film of Mo(110) on calcite-structured MgCO3(10−14) / ML-r²SCAN+rVV10 (remark: this method failed a lab check) / work of separation 0.75 J/m²
film of Na(110) on SiO2(101) (α-cristobalite type) / ML-r²SCAN+rVV10 (remark: this method failed a lab check) / work of separation 0.20 J/m²
film of Ni(001) on tungsten carbide-structured MoC(10−11) / ML-r²SCAN+rVV10 (remark: this method failed a lab check) / work of separation 4.34 J/m²
Pt(001) on CaF2(111) (fluorite structure) / ML-r²SCAN+rVV10 (remark: this method failed a lab check) / work of separation 0.51 J/m²
film of Sn(100) on orthorhombic perovskite-structured LaInO3(010) / ML-r²SCAN+rVV10 (remark: this method failed a lab check) / work of separation 1.63 J/m²
film of Au(111) on FeSi-structured RhSi(110) / ML-r²SCAN+rVV10 (remark: this method failed a lab check) / work of separation 2.31 J/m²
film of RuAl(110) on sinoite-structured Si2N2O(110) / ML-r²SCAN+rVV10 (remark: this method failed a lab check) / work of separation 2.11 J/m²
Ru(0001) on YTaO4(−111) (M′-fergusonite structure) / ML-r²SCAN+rVV10 (remark: this method failed a lab check) / work of separation 1.34 J/m²
Ru(0001) on CoSi2(111) (fluorite structure) / ML-r²SCAN+rVV10 (remark: this method failed a lab check) / work of separation 4.46 J/m²
Re(0001) on Ta2Si(101) (CuAl2 structure) / ML-r²SCAN+rVV10 (remark: this method failed a lab check) / work of separation 5.00 J/m²
film of Sr(111) on rock salt-structured KBr(001) / ML-r²SCAN+rVV10 (remark: this method failed a lab check) / work of separation 0.22 J/m²
film of Ga(010) on scheelite-structured SrMoO4(001) / ML-r²SCAN+rVV10 (remark: this method failed a lab check) / work of separation 0.54 J/m²
film of Pd(001) on Ca-terminated orthorhombic perovskite-structured CaTiO3(010) / ML-r²SCAN+rVV10 (remark: this method failed a lab check) / work of separation 1.22 J/m²
film of Cu(001) on rock salt-structured BaO(110) / ML-r²SCAN+rVV10 (remark: this method failed a lab check) / work of separation 1.14 J/m²
film of Ag(001) on molybdenum disilicide-structured MoSi2(110) / ML-r²SCAN+rVV10 (remark: this method failed a lab check) / work of separation 2.11 J/m²
film of CuZn(110) on MnP-structured NiGe(210) / ML-r²SCAN+rVV10 (remark: this method failed a lab check) / work of separation 2.36 J/m²